Rough figures, taken from calculations and perturbed at random

Y on Hf's site next to interstitial H in monoclinic HfO2 (space group P21/c) was studied in approximate HSE06, where its transition level above valence band (+1/0) equals 0.49 eV.